formula & space group & method & result \\
\hline
orthorhombic LaMgGe2(0 0 1) surface & Pnma & ML-r²SCAN & r2SCAN-calculated oxygen adsorption energy ΔE_O -1.57 eV \\
orthorhombic AgGa3(1 1 0) surface & Pmm2 & ML-RPBE & E_ad of N using RPBE 0.88 eV \\